ML-r2SCAN+U predicts that MnSnF4 (space group I41md) has an in-plane (ab) electron effective mass of 1.3 m_e.